Machine-learning estimates, not calculations

ML-predicted hybrid DFT (HSE06) gives Mn on Hf's site next to Sn on Hf's site in monoclinic HfO2 [P21/c] a binding energy (positive if they attract) (Mn_Hf(0) + Sn_Hf(0) → Mn_Hf–Sn_Hf(0)) of 0.05 eV.